Estimated by a model fitted to DFT

Pnma CaSnO3(001) on P42/mnm Bi2MgO6(110); ML-predicted r2SCAN+rVV10; work of separation 1.3 J/m²
tetragonal HgI₂(001) on a rhombohedral NaHoS₂(101̄4) substrate; ML-predicted r2SCAN+rVV10; work of separation 0.2 J/m²
Im-3m W(110) on R3c BiAlO3(11-20); ML-predicted r2SCAN+rVV10 (remark: this method failed a lab check: work of separation); work of separation 3.3 J/m²
cubic FeCo(110) on a hexagonal LaCu₂(0001) substrate; ML-predicted r2SCAN+rVV10; work of separation 3 J/m²
cubic CoSi(110) on a trigonal IrGe₄(0001) substrate; ML-predicted r2SCAN+rVV10; work of separation 2.4 J/m²
CsCl-type NdCd(100) on an orthorhombic InGaN₂(010) [wurtzite (10-10)] substrate; ML-predicted r2SCAN+rVV10 (remark: this method failed a lab check: work of separation); work of separation 3 J/m²
orthorhombic FeAl₆(100) on a monoclinic Cu₂SiS₃(010) substrate; ML-predicted r2SCAN+rVV10 (remark: this method failed a lab check: work of separation); work of separation 1.2 J/m²
hexagonal Ru(101̄0) on a cubic SrZrO₃(100) substrate; ML-predicted r2SCAN+rVV10 (remark: this method failed a lab check: work of separation); work of separation 2.2 J/m²